Properties predicted by machine learning for materials that may not exist

We ran ML-r²SCAN on Sc3ZrGa3 (Cmcm) and found that its ρ(300 K) is 101 μΩ·cm. When Sc6Pd7Al16 (Fm-3m) is calculated with ML-r²SCAN, the ρ(300 K) is 55 μΩ·cm.